Crystal & Method & Remark & Separation work [J/m2] \\
\hline
Mn$_{2}$Au(110)/barium zincate (01$\bar{1}$2) & ML-r2SCAN+rVV10 & this method failed a lab check & 1.7 \\
beryllium sulfide (110)/cadmium diphosphide (100) & ML-r2SCAN+rVV10 & this method failed a lab check & 0.4 \\
strontium fluoride (111)/bismuth triiodide (01$\bar{1}$2) & ML-r2SCAN+rVV10 & this method failed a lab check & 0.2 \\
antimony telluride (0001)/NaInS$_{2}$(10$\bar{1}$4) & ML-r2SCAN+rVV10 & this method failed a lab check & 0.3 \\
GST(0001)/ceria(111), coincidence cell 3 & ML-r2SCAN+rVV10 & this method failed a lab check & 0.3 \\
chromium dioxide (110)/chromium antimonide (0001), coincidence cell 3 & ML-r2SCAN+rVV10 & this method failed a lab check & 3.3 \\
Ta$_{5}$B$_{6}$(010)/KTbS$_{2}$(10$\bar{1}$4) & ML-r2SCAN+rVV10 & this method failed a lab check & 1.4 \\
tantalum phosphide (101)/indium arsenide (110), coincidence cell 2 & ML-r2SCAN+rVV10 & this method failed a lab check & 1.7 \\
cesium auride (110)/trititanium aluminide (0001) & ML-r2SCAN+rVV10 & this method failed a lab check & 1.6 \\
aluminum arsenide (100)/SrSi$_{6}$N$_{8}$(010), coincidence cell 2 & ML-r2SCAN+rVV10 & this method failed a lab check & 1.9 \\
barium ditelluride (112)/cuprous oxide (111) & ML-r2SCAN+rVV10 & this method failed a lab check & 1.2 \\
Ba$_{2}$OTe(001)/nickel monosilicide (011), coincidence cell 4 & ML-r2SCAN+rVV10 & this method failed a lab check & 0.8 \\
hafnium dihydride (101)/terbium nitride (100) & ML-r2SCAN+rVV10 & this method failed a lab check & 1.5 \\
Cmcm LaRh(111) on Pnma GdScO3(001) & ML-r2SCAN+rVV10 & this method failed a lab check & 1.7 \\
SrTl(111)/chromium aluminum carbide (0001) & ML-r2SCAN+rVV10 & this method failed a lab check & 2.5 \\
ScAl$_{3}$N$_{4}$(010) [wurtzite (11-20)]/aluminum antimonide (111)B, coincidence cell 2 & ML-r2SCAN+rVV10 & this method failed a lab check & 1.5 \\
P63/mmc Ti3SiC2(0001) on P6/mmm ThIr5(0001) & ML-r2SCAN+rVV10 & this method failed a lab check & 6.8 \\
indium(101)/thorium(110) & ML-r2SCAN+rVV10 & this method failed a lab check & 2.1 \\
lithium orthoniobate (110)/yttrium orthoaluminate (100) & ML-r2SCAN+rVV10 & this method failed a lab check & 1.3 \\
Ibam SiS2(010) on R-3m Sb2Te3(0001) & ML-r2SCAN+rVV10 & this method failed a lab check & 0.2 \\
nickel(110)/ruthenium(10$\bar{1}$0), coincidence cell 2 & ML-r2SCAN+rVV10 & this method failed a lab check & 5.2 \\
sodium bromide (110)/lithium oxide (111), coincidence cell 2 & ML-r2SCAN+rVV10 & this method failed a lab check & 0.2 \\
Fm-3m Cu(111) on Pnma Mg2Ge(100), fit 2 & ML-r2SCAN+rVV10 & this method failed a lab check & 1.8 \\
Im-3m K(111) on Fm-3m VN(100) & ML-r2SCAN+rVV10 & this method failed a lab check & 0.7 \\
lead selenide (110)/zinc oxide (11$\bar{2}$0) & ML-r2SCAN+rVV10 & this method failed a lab check & 0.7 \\
MnPd(110)/Bi$_{2}$TeO$_{6}$(110) & ML-r2SCAN+rVV10 & this method failed a lab check & 2.2 \\
R-3m Ba3As2O8(01-12) on F-43m GaP(110) & ML-r2SCAN+rVV10 & this method failed a lab check & 0.8 \\
lanthanum indate (110)/germanium(111), coincidence cell 2 & ML-r2SCAN+rVV10 & this method failed a lab check & 1.6 \\
P4/mcc NbTe4(100) on P63/mcm Hf5Al3N(10-10) & ML-r2SCAN+rVV10 & this method failed a lab check & 1.8 \\
Fm-3m Ag(111) on P-1 In4Sn3O12(001), fit 2 & ML-r2SCAN+rVV10 & this method failed a lab check & 1.2 \\
BaCu$_{2}$O$_{2}$(112)/silicon carbide (110) (F$\bar{4}$3m) & ML-r2SCAN+rVV10 & this method failed a lab check & 2.4 \\
potassium zinc fluoride (100)/Sr$_{3}$As$_{4}$(110) & ML-r2SCAN+rVV10 & this method failed a lab check & 1.2 \\